Surrogate-model predictions

Within ML-r²SCAN+rVV10, a film of trigonal germanium dioxide (10$\bar{1}$1) on cubic lutetium nitride (100) is found to have an ideal work of separation (W$_{sep}$) of 1.9 J m-2. Within ML-r²SCAN+rVV10, a film of cubic YZn(100) on titanium disilicide (010) [Fddd] is found to have an ideal work of separation (W$_{sep}$) of 2.9 J m-2. Within ML-r²SCAN+rVV10, a film of tetragonal Mo$_{3}$B$_{2}$(100) on orthorhombic LiC(101) (remark: this method failed a lab check: work of separation) is found to have an ideal work of separation (W$_{sep}$) of 1.9 J m-2. a film of tetragonal dizirconium silicide (211) on cubic ruthenium monosilicide (100) was studied in ML-r²SCAN+rVV10 (remark: this method failed a lab check: work of separation), where its ideal work of separation (W$_{sep}$) equals 4.1 J m-2.